Estimates for ideal, clean interfaces

ML-predicted r2SCAN+rVV10 gives fcc Cu(110) grown on tetragonal Sn(110) a work of separation per unit area of 2.32 J/m2.